Estimates, from a fitted model

For each compound: ML-estimated thermal conductivity k [W/(m K)]; ML-estimated average atomic volume [Å³]
Sm$_{0.8}$Si$_2$Mg$_{2.2}$ | 8.2, 20.6
cadmium strontium fluoride (Cd$_{0.6}$Sr$_{0.4}$F$_2$) | 1.95, 14.44
N0.28Ge0.72 | 11.1, 17.32
Ga$_2$Si$_{0.05}$SnGe$_{0.95}$S$_6$ [#43] | 1.10, 23.8
titanium nickel antimonide (Ti$_3$Ni$_3$Sb$_4$) | 4.58, 17.22
Si3B4Ni | 40.3, 10.28
SrGa2GeTe6 | 0.64, 32.0
praseodymium diphosphide (PrP$_2$) | 2.33, 21.9
barium strontium fluoride (Ba$_{0.7}$Sr$_{0.3}$F$_2$) | 3.11, 18.62
KSbPd | 16.3, 29.1
Ba0.15Sr0.85CO3 | 1.12, 13.21
NaBiF4 | 1.14, 14.33
magnesium zinc oxide (Mg$_{0.4}$Zn$_{0.6}$O) | 17.6, 11.85
tin chromium sulfide (SnCrS$_3$) | 1.53, 20.1
AsSr | 2.12, 30.7
Mg26Si3Sn10 | 3.82, 24.7
Nd$_3$Al(STe)$_3$ | 0.86, 27.2
Mo$_{0.8}$Ge$_{0.2}$S$_2$ | 10.0, 18.34
Ag$_3$NbO$_{3.9}$Se$_{0.1}$ | 0.78, 14.54
calcium cobalt chloride (Ca$_2$CoCl$_6$) | 1.68, 25.0
Sc$_{0.16}$Yb$_{1.84}$Si$_2$O$_7$ | 4.29, 12.43
potassium bismuth oxide (K$_{0.68}$Bi$_{1.32}$O$_3$) | 3.27, 16.57
potassium sodium samarium telluride (KNa$_3$Sm$_2$Te$_5$) | 0.90, 34.0
CoBiTeO | 5.6, 19.70